Surrogate-model predictions for known or invented materials (not simulated directly)

Within ML-r2SCAN+rVV10 with HSE06 band edges, rhombohedral BaTiO$_3$(11-20) on top of AgInS$_2$(101) is found to have a valence offset (film less substrate) of -2.0 eV.